Estimated by a model fitted to DFT

{"formula": "Fm-3m BaF2(110)/F-43m DyNiSb(100) junction", "xc": "ML-r2SCAN+rVV10", "W_sep [J m-2]": 0.89}
{"formula": "P42/mnm IrO2(101)/Pnma FeB(001) junction", "xc": "ML-r2SCAN+rVV10", "W_sep [J m-2]": 3.33}
{"formula": "P63/mmc TiSe(10-10)/P21212 Pd7Se4(010) junction", "xc": "ML-r2SCAN+rVV10", "W_sep [J m-2]": 1.63}
{"formula": "P4/mbm Nb3Si2(110)/P-4m2 InGaP2(100) [zincblende (110)] junction", "xc": "ML-r2SCAN+rVV10", "remark": "this method failed a lab check: work of separation", "W_sep [J m-2]": 2.99}
{"formula": "I-4 Ti3Ge(110)/Fm-3m LaMg3(110) junction", "xc": "ML-r2SCAN+rVV10", "W_sep [J m-2]": 2.18}
{"formula": "P3112 V6C5(0001) on P63/mmc Zr(0001)", "xc": "ML-r2SCAN+rVV10", "W_sep [J m-2]": 5.25}
{"formula": "Ga(010)/HfO2(−111) (baddeleyite type)", "xc": "ML-r2SCAN+rVV10", "remark": "this method failed a lab check: a work of adhesion's change between two substrates", "W_sep [J m-2]": 0.98}
{"formula": "Li(110)/K2NiF4-structured Sr2TiO4(001)", "xc": "ML-r2SCAN+rVV10", "remark": "this method failed a lab check: a work of adhesion's change between two substrates", "W_sep [J m-2]": 1.04}
{"formula": "Fm-3m Pt(110) on R3m RbIO3(11-20)", "xc": "ML-r2SCAN+rVV10", "remark": "this method failed a lab check: work of separation", "W_sep [J m-2]": 0.93}
{"formula": "Ag(111)/scheelite-structured HfGeO4(112)", "xc": "ML-r2SCAN+rVV10", "remark": "this method failed a lab check: a work of adhesion's change between two substrates", "W_sep [J m-2]": 1.13}
{"formula": "Pm-3m ThRh3(100)/Fm-3m Co(100) junction", "xc": "ML-r2SCAN+rVV10", "W_sep [J m-2]": 4.7}
{"formula": "F-43m CdS(110)/Pnma ScAlO3(100) junction", "xc": "ML-r2SCAN+rVV10", "W_sep [J m-2]": 0.64}